| compound | space group | theory | estimated band-gap energy (incl. SOC) [eV] |
|---|---|---|---|
| Sc3AsO7 | C2221 | ML-HSE06 | 5.08 |
| MgTeO₃ (magnesium tellurite) | C2, No. 5 | ML-r²SCAN | 3.79 |
| Rb2O | R-3m | ML-GW (G0W0 from r²SCAN) | 3.07 |
| Cu₃Be₈Zn | R3m, No. 160 | ML-r²SCAN | 0.00 |